Output of a DFT surrogate

VP on ZnS(001) was studied in ML-r2SCAN with HSE06 band edges (remark: this method failed a lab check), where its n-type SBH equals 1.35 eV. amorphous Ge18S71Se11 was studied in ML-r2SCAN (remark: a learned potential made the glass), where its ε_s equals 5.41. Within ML-r2SCAN, monoclinic Au12Ga3Mg2Pd2Zn7 in C2/m is found to have a plasma energy ħω_p of 6.35 eV. Within ML-r2SCAN+D3, melt-quenched amorphous Se35Si31Te24Ge10 (remark: a learned potential made the glass) is found to have a formation energy of -0.16 eV per atom.